ML-vdW-DF3-opt2 predicts that GeSeS [#14] has a crystallographic density Dx of 3.90 g/cm3.
ML-HSE06 predicts that the (1 0 -1) surface of BaSbF7 [#11] (from the bulk band edges) has an EA of 4.19 eV.
ML-r²SCAN+rVV10 and r²SCAN gives Ga2Te5 [I4/m] a hole polaron coupling constant (Froehlich alpha) of 0.61.
ML-r2SCAN predicts that NaCaB5O9 [#14] has an Eb (electron polaron) of 195 meV.
ML-r²SCAN+SOC predicts that Bi3AlO6 [Cmc21] has a conduction-band spin splitting of 125.6 meV.
ML-r2SCAN gives Ce2YGa5Ni11Rh [I4mm] a minimum reflectance of the dip of 49.3 %.
ML-r2SCAN gives Ta3In3N4 [#186] a daylight transmittance of a 10 nm film of 26.3 %.
ML-r²SCAN+rVV10 gives La2BiAs [#166] a Fermi-level density of states g(EF) in the presence of SOC of 0.106 per eV per atom.
ML-r²SCAN+rVV10 shifted to the HSE06 gap gives Al2SbP [#115] a RI (long-wavelength limit) of 2.95.
ML-r²SCAN+U+rVV10 shifted to the HSE06 gap gives Cs3Mo2I9 [#7] a maximum theoretical PV efficiency for a 0.5-micrometer-thick absorber (direct absorption only) of 10.4 %.
ML-r²SCAN+U shifted to the HSE06 gap predicts that Sr5La3Mn4W4O24 [#1] has an optical absorption edge at 10 μm⁻¹ (direct transitions only) of 2.51 eV.
ML-r2SCAN gives Fe2LaCuN [#123] a D(EF) of 0.417 per eV per atom.